Approximate values from a learned model for materials that may not exist (not simulated directly).

## YRhWO6 (space group C2/m)
ML-r2SCAN+U results
remark: without LO-TO splitting
ω_max(Γ): 838 cm⁻¹